Neural-network predictions for materials that may not exist (not calculations).

Task: estimate the ML-r²SCAN+rVV10 shifted to the HSE06 gap result for Pb7H8O3 [P-1].
Answer: n at 589 nm 2.8

Task: estimate the ML-r²SCAN+rVV10 shifted to the HSE06 gap result for C18H14Cl4N2O6 [#2].
Answer: n at 589 nm 1.9

Q: What does ML-r²SCAN shifted to the HSE06 gap give for SrMnVN3 [#11]?
A: The n at 589 nm is 3.5.

Task: estimate the ML-r²SCAN+rVV10 shifted to the HSE06 gap result for BiAl3Te3 [#166].
Answer: n at 589 nm 3.4

Q: What does ML-r²SCAN shifted to the HSE06 gap give for Sn8Ge7VF48 [#69]?
A: The n at 589 nm is 1.6.

Q: What does ML-r²SCAN+rVV10 shifted to the HSE06 gap give for C13H14N4S [#7]?
A: The n at 589 nm is 1.9.

Q: What does ML-r²SCAN+rVV10 shifted to the HSE06 gap give for B27H24FeN2 [#1]?
A: The n at 589 nm is 1.9.

Task: estimate the ML-r²SCAN shifted to the HSE06 gap result for ScZr3F15 [#167].
Answer: n at 589 nm 1.6